Every entry in this file is a machine-learned estimate of what the listed functional would return, not a calculated or measured result. Some random noise has been added.

Result for the nearest-neighbour configuration of interstitial Pd and one Nb atom in an interstitial position in SiGe, ordered as zinc blende (the real alloy is random), ML-estimated HSE06 level, neutral-state binding energy: 1.05 eV.
Here the binding energy (neutral pair relative to its separate neutral parts, positive if bound) for one Sc atom in an interstitial position and Mg on the Si sublattice on neighbouring sites in SiGe, ordered as zinc blende (the real alloy is random) is given by ML-estimated HSE06 as 1.9 eV.
Note on one Sc atom in an interstitial position at the interface that Si(001) forms with Zr3In (relaxed from COD 1539279) (remark: an idealized interface): segregation energy (negative when the best interface site is more stable than a site inside the semiconductor) with ML-estimated r2SCAN is -2.7 eV.
Question: For an interface holding 0.70 ML of N between NiAl(110) and molybdenum disilicide-type MoSi2(001) (remark: not checked against measurements), what is the relaxed film-substrate work of separation in ML-estimated r2SCAN? Answer: 2.64 J/m2.
For the Re-on-Si substitution as a nearest neighbour of a single B interstitial in SiGe, ordered as zinc blende (the real alloy is random), the neutral-state binding energy at the ML-estimated HSE06 level of theory is 2.7 eV.
Applied to Ag(111) bonded to W-ended tungsten carbide-type WC(0001) with a sheet density of 5.9e14 Si atoms per cm² in between (remark: not checked against measurements), ML-estimated r2SCAN gives the work of adhesion (energy per area to part the interface into relaxed surfaces, leaving the impurity where the energy is lower) as 1.54 J/m².
The ML-estimated r2SCAN result for the relaxed work of separation of an interface holding 1.2e15 atoms/cm² of H between Ag(111) and pseudobrookite-type Ta3N5(011) (remark: not checked against measurements) is 0.1 J/m2.
The short answer is that the ML-estimated r2SCAN segregation energy (minimum dopant energy over interface sites minus its energy within the semiconductor) for one P atom in place of a host Si atom at the junction of Tm (hcp) and SiGe(001) (remark: an idealized interface) is -1.5 eV.
The ML-estimated HSE06 data give the defect-defect binding energy for interstitial vanadium and the Ca-on-Si substitution on neighbouring sites in SiGe (remark: all defects neutral) as 2.4 eV.
